To the reader: each result here is what a machine-learned model estimates the named functional would give, not a calculation or measurement. Some random noise has been added.

The estimated r2SCAN+rVV10 relaxed separation energy per unit area for a film of Ag(111) on B-ended aluminium diboride-type VB2(0001) with 11.1 atoms/nm² of B at the interface (remark: this method has passed no lab check, and failed one on pairs that react) is 2.04 J/m2.
Method: estimated r2SCAN; property: film-substrate work of separation (including relaxation, with the impurity remaining on the surface where it is more stable); structure: Y2SiO5(-111) (X2 oxyorthosilicate structure) covered first with C at a dose of 1.1e15 cm^-2 and then with Ru(0001) (remark: not checked against measurements); value: about 1.1 J/m².
Next is a film of Zn(0001) on orthorhombic perovskite-type LaScO3(100) with Cl impurities at 1.4e15 cm⁻² at the interface (remark: this method failed a lab check: a work of adhesion's change between two substrates), where estimated r2SCAN+rVV10 puts the relaxed film-substrate work of separation at 0.7 J/m².
Checked the estimated r2SCAN relaxed film-substrate work of separation for corundum-type Al2O3(0001) covered first with H impurities at 2.6e14 cm⁻² and then with Rh(111) (remark: not checked against measurements) and got 0.7 J/m2.
With exchange and correlation described by estimated r2SCAN+rVV10, the work of separation (relaxed, with the impurity staying on whichever surface gives the lower energy) for Pt(001) bonded to SrHfO3(001) (orthorhombic perovskite structure) with B at a dose of 7.4e14 cm^-2 in between (remark: this method failed a lab check: a work of adhesion's change between two substrates) is about 2.2 J/m².
Method: estimated r2SCAN+rVV10; property: interfacial work of separation; structure: Sn(100) bonded to W5Si3-type Mo5Si3(101) with Cl impurities at 1.3e15 cm⁻² in between (remark: this method has passed no lab check, and failed one on pairs that react); value: about 1.02 J/m2.
Estimated r2SCAN | Sn(100) bonded to β-gallia-type Al2O3(100) with 8.2 atoms of Ti per square nanometre in between (remark: not checked against measurements) | relaxed work of separation | 0.3 J/m2
Going by estimated r2SCAN+rVV10, the relaxed separation work for Ag(001) bonded to TiN(110) (rock salt structure) with 4.0 atoms/nm² of Mg in between (remark: this method has passed no lab check, and failed one on pairs that react) should be 2.0 J/m2.
